Output of a DFT surrogate for possibly hypothetical materials (not first-principles results).

With ML-r²SCAN+rVV10, we obtain for Ba2RhAg (#160) a stiffness matrix element C13 of 6 GPa.
Calculations on K2AgAu6S3O6F3 (#5) with ML-r²SCAN with spin–orbit coupling yield a spin-splitting parameter α of the valence band of 0.156 eV Å.